Rough figures, taken from calculations and perturbed at random

Task: estimate the approximate HSE06 result for the N_O-Zr_Al complex in α-Al2O3.
Answer: (-1/-2) level measured from the valence band maximum 7.73 eV

Q: What does approximate HSE06 give for the first-neighbour pair formed by Cd occupying one Ga site and substitutional In on the Ga site in hexagonal GaN?
A: The transition level for +1/0 relative to the VBM is -0.18 eV.